C on P's site in CdP2 [Pna21] was studied in ML-r²SCAN with HSE06 band edges (remark: further charges may be stable), where its (0/-) thermodynamic transition level above the valence band edge equals 0.55 eV.
Within ML-HSE06, Hg on the Ni site in HgNiSbS3 [P212121] (remark: further charges may be stable) is found to have a (0/-) thermodynamic transition level above the valence band edge of 1.19 eV.
Within ML-HSE06, Ti on the Th site in ThTiO4 [P2/c] (remark: further charges may be stable) is found to have a (0/-) thermodynamic transition level above the valence band edge of 3.46 eV.
F at the O position in Ag2MgGeO4 [I-4] was studied in ML-DD-RSH-CAM (remark: further charges may be stable), where its (0/-) thermodynamic transition level above the valence band edge equals 3.33 eV.
Mo at the As position in CoAs3 [Im-3] was studied in ML-HSE06 (remark: further charges may be stable), where its (0/-) thermodynamic transition level above the valence band edge equals 0.26 eV.
Within ML-r²SCAN with HSE06 band edges, Zn at the Ga position in CuGa3O6 [C2/m] (remark: further charges may be stable) is found to have a (0/-) thermodynamic transition level above the valence band edge of 1.04 eV.
Within ML-DD-RSH-CAM, N at the S position in AgBiSe2S6 [P-31c] (remark: further charges may be stable) is found to have a (0/-) thermodynamic transition level above the valence band edge of 0.46 eV.
Within ML-r2SCAN, Ti on W's site in WS2 [P63/mmc] (remark: further charges may be stable) is found to have a (0/-) thermodynamic transition level above the valence band edge of 0.17 eV.